crystal & space group & case & functional & remark & result \\
\hline
Pb$_{3}$Y/amorphous HfO$_{2}$ stack & - & - & ML-r²SCAN & a learned potential made the glass & unrelaxed W$_{ad}$ 1.5 J m⁻² \\
HfGeSe$_{3}$ & Pnma & (102) face & ML-r²SCAN & - & surface energy 0.1 J m⁻² \\